B1 LiH(100) on top of cubic SnTe(100), lattice match 2 was studied in ML-r2SCAN+rVV10 (remark: this method failed a lab check), where its work of separation W_sep equals 0.33 J m-2.